{"compound": "a-As₆₁Ge₂₈Te₁₁", "method": "ML-r2SCAN+D3", "remark": "a learned potential made the glass", "formation energy [eV/atom]": 0.0}
{"compound": "interface of Hg₀.₃₇₅Cd₀.₆₂₅Se₀.₇₅Te₀.₂₅ with CdTe, coherently strained to (001)-oriented MgSe₀.₃₇₅Te₀.₆₂₅", "method": "ML-HSE06 with spin–orbit coupling", "remark": "this method failed a lab check", "VBO (Hg₀.₃₇₅Cd₀.₆₂₅Se₀.₇₅Te₀.₂₅ − CdTe) [eV]": -0.3}
{"compound": "orthorhombic CuNb₅B₃", "space_group": "Pmmn", "method": "ML-r2SCAN meta-GGA", "predicted energy gap [eV]": 0.0}
{"compound": "Ag(111)/LiYF₄(101) interface", "method": "ML-r2SCAN+rVV10", "remark": "this method failed a lab check", "work of interfacial separation per unit area [J/m2]": 0.4}